ML estimates for real and hypothetical materials

| Compound | Symmetry | Method | Reflectivity at 633 nm [%] |
|---|---|---|---|
| Hf3Pt3Al8 | R-3 | ML-r²SCAN | 54 |
| InCa2HfAg4 | #164 | ML-r²SCAN | 53 |
| Nb13Ag3Sn2F3 | #139 | ML-r2SCAN+rVV10 | 56 |
| BaSrSn2 | #63 | ML-r²SCAN | 44 |
| Pu6Ta4ZnRhW4 | #123 | ML-r²SCAN | 59 |
| Y8SiBi3Te4 | #166 | ML-r2SCAN+rVV10 | 34 |
| Au3Si | #15 | ML-r²SCAN | 65 |
| Ba3Cu3Sn8 | Immm | ML-r²SCAN | 60 |
| Ta4SnC2S | #187 | ML-r²SCAN | 62 |
| Ba2YAu3Sb4 | #115 | ML-r2SCAN+rVV10 | 43 |
| NaScFe7Si2Ge2 | I4/mmm | ML-r²SCAN | 52 |
| ScTi6Sn5 | #166 | ML-r²SCAN | 50 |
| TaPd2Te2Se | #11 | ML-r2SCAN+rVV10 | 40 |
| La2Th3Al12Ni | #15 | ML-r²SCAN | 61 |
| Hf5FeC5 | #12 | ML-r²SCAN | 45 |
| LaRh6Ge4 | #187 | ML-r²SCAN | 54 |